formula	space group	functional	elastic modulus c12 [GPa]
Hf6CrPt2	No. 130	ML-r2SCAN	109